{"compound": "amorphous Zr₀.₅₈Ti₀.₁₃B₀.₂₉", "method": "ML-r2SCAN meta-GGA", "remark": "a learned potential made the glass; the modulus is about 15% above a fully relaxed glass's", "Young's modulus (Y) [GPa]": 109}
{"compound": "amorphous Nb₀.₅₅Ti₀.₂₇Zr₀.₁₈O₂.₂₇", "method": "ML-r²SCAN+rVV10", "remark": "a learned potential made the glass", "Young's modulus (Y) [GPa]": 92}
{"compound": "amorphous Sn74Ga17Zn9 oxide", "method": "ML-r²SCAN+rVV10", "remark": "a learned potential made the glass", "Young's modulus (Y) [GPa]": 128}
{"compound": "amorphous Si₀.₇As₀.₁₈Se₀.₁₂", "method": "ML-r²SCAN+rVV10", "remark": "a learned potential made the glass", "Young's modulus (Y) [GPa]": 68}
{"compound": "amorphous Sn₀.₆₈Al₀.₂₅Ga₀.₀₇O₁.₈₄", "method": "ML-r²SCAN+rVV10", "remark": "a learned potential made the glass", "Young's modulus (Y) [GPa]": 140}
{"compound": "amorphous Ge₄Si₁₅Te₅₇Se₂₄", "method": "ML-r²SCAN+rVV10", "remark": "a learned potential made the glass", "Young's modulus (Y) [GPa]": 15.9}
{"compound": "amorphous Si₀.₉₂Sc₀.₀₈O₁.₉₆", "method": "ML-r²SCAN+rVV10", "remark": "a learned potential made the glass", "Young's modulus (Y) [GPa]": 67}
{"compound": "amorphous Ge45Te49Se6", "method": "ML-r²SCAN+rVV10", "remark": "a learned potential made the glass", "Young's modulus (Y) [GPa]": 27.1}
{"compound": "amorphous Cr62Bi26Ta12 oxide", "method": "ML-r²SCAN+rVV10", "remark": "a learned potential made the glass", "Young's modulus (Y) [GPa]": 50.4}
{"compound": "amorphous B₀.₅₄Zr₀.₂₃Pb₀.₂₃O₁.₅", "method": "ML-r²SCAN+rVV10", "remark": "a learned potential made the glass", "Young's modulus (Y) [GPa]": 50.7}
{"compound": "amorphous Hf₀.₄₇Ti₀.₃₅Si₀.₁₁Ba₀.₀₇O₁.₉₃", "method": "ML-r²SCAN+rVV10", "remark": "a learned potential made the glass", "Young's modulus (Y) [GPa]": 114}
{"compound": "amorphous As₀.₂₁P₀.₂₂Te₀.₁₄Se₀.₄₃", "method": "ML-r²SCAN+rVV10", "remark": "a learned potential made the glass", "Young's modulus (Y) [GPa]": 17.0}
{"compound": "amorphous hafnium lutetium oxynitride (Lu/(Hf+Lu) = 0.37, N/(N+O) = 0.5)", "method": "ML-r²SCAN+rVV10", "remark": "a learned potential made the glass", "Young's modulus (Y) [GPa]": 146}
{"compound": "amorphous Hf80W20 oxide", "method": "ML-r²SCAN+rVV10", "remark": "a learned potential made the glass", "Young's modulus (Y) [GPa]": 111}
{"compound": "amorphous Ta₀.₀₄B₀.₆₂O₀.₀₃H₀.₃₁ (1.916 g/cc)", "method": "ML-r²SCAN+rVV10", "remark": "a learned potential made the glass", "Young's modulus (Y) [GPa]": 165}
{"compound": "amorphous Ge₀.₂₆Si₀.₂Sb₀.₂₄Te₀.₃", "method": "ML-r²SCAN+rVV10", "remark": "a learned potential made the glass", "Young's modulus (Y) [GPa]": 36.4}
{"compound": "amorphous silicon hafnium yttrium oxynitride (Hf/(Si+Hf+Y) = 0.38, Y/(Si+Hf+Y) = 0.13, N/(N+O) = 0.5)", "method": "ML-r²SCAN+rVV10", "remark": "a learned potential made the glass", "Young's modulus (Y) [GPa]": 145}
{"compound": "amorphous Co₀.₇₂Ta₀.₂₈", "method": "ML-r2SCAN meta-GGA", "remark": "a learned potential made the glass; the modulus is about 15% above a fully relaxed glass's", "Young's modulus (Y) [GPa]": 171}
{"compound": "amorphous Si₀.₈₆Mg₀.₁Hf₀.₀₄O₁.₉", "method": "ML-r²SCAN+rVV10", "remark": "a learned potential made the glass", "Young's modulus (Y) [GPa]": 71}
{"compound": "amorphous Si₀.₅₄B₀.₃₇Ta₀.₀₉O₁.₈₆", "method": "ML-r²SCAN+rVV10", "remark": "a learned potential made the glass", "Young's modulus (Y) [GPa]": 47.7}
{"compound": "amorphous silicon boron oxynitride (B/(Si+B) = 0.15, N/(N+O) = 0.59)", "method": "ML-r²SCAN+rVV10", "remark": "a learned potential made the glass", "Young's modulus (Y) [GPa]": 169}
{"compound": "amorphous La54Nb30Ti16 oxide", "method": "ML-r²SCAN+rVV10", "remark": "a learned potential made the glass", "Young's modulus (Y) [GPa]": 83}
{"compound": "amorphous Au₀.₂Al₀.₁₁Si₀.₂₈N₀.₄₁ (2.865 g/cc)", "method": "ML-r²SCAN+rVV10", "remark": "a learned potential made the glass", "Young's modulus (Y) [GPa]": 206}
{"compound": "amorphous Ge21Ga20Se27Nb32", "method": "ML-r²SCAN+rVV10", "remark": "a learned potential made the glass", "Young's modulus (Y) [GPa]": 79}
{"compound": "amorphous Si34K25Al23Ca18 oxide", "method": "ML-r²SCAN+rVV10", "remark": "a learned potential made the glass", "Young's modulus (Y) [GPa]": 55}
{"compound": "amorphous Nb59Pb41 oxide", "method": "ML-r²SCAN+rVV10", "remark": "a learned potential made the glass", "Young's modulus (Y) [GPa]": 45.2}
{"compound": "amorphous Si₀.₆₅Li₀.₂Ti₀.₁₅O₁.₇", "method": "ML-r²SCAN+rVV10", "remark": "a learned potential made the glass", "Young's modulus (Y) [GPa]": 67}
{"compound": "amorphous Zr₀.₉₆Si₀.₀₄O₂", "method": "ML-r²SCAN+rVV10", "remark": "a learned potential made the glass", "Young's modulus (Y) [GPa]": 138}
{"compound": "amorphous Fe65Mo14W14Cr7", "method": "ML-r2SCAN meta-GGA", "remark": "a learned potential made the glass; the modulus is about 15% above a fully relaxed glass's", "Young's modulus (Y) [GPa]": 155}
{"compound": "amorphous Ge4Se4Te78In14", "method": "ML-r²SCAN+rVV10", "remark": "a learned potential made the glass", "Young's modulus (Y) [GPa]": 21.4}
{"compound": "amorphous P24Te46Se30", "method": "ML-r²SCAN+rVV10", "remark": "a learned potential made the glass", "Young's modulus (Y) [GPa]": 17.2}
{"compound": "amorphous Zr₀.₅₃Si₀.₃₅La₀.₁₂O₁.₉₄", "method": "ML-r²SCAN+rVV10", "remark": "a learned potential made the glass", "Young's modulus (Y) [GPa]": 100}